A fitted model's guesses for materials that may not exist (not first-principles results):

According to ML-r2SCAN+rVV10, AlInP2(100) [zincblende (110)] on a Te(10-10) substrate (remark: this method failed a lab check) has a work of separation (WoS) of 0.59 J m⁻².
According to ML-r2SCAN+rVV10, P-43m Cu3TaS4(110) on F-43m ZnS(100) (remark: this method failed a lab check) has a work of separation (WoS) of 0.91 J m⁻².